Machine-learning estimates, not calculations

estimated r2SCAN+rVV10 run on L12 VRh3(100)/tetragonal FePd(101) finished: interface separation energy = 4.31 J/m2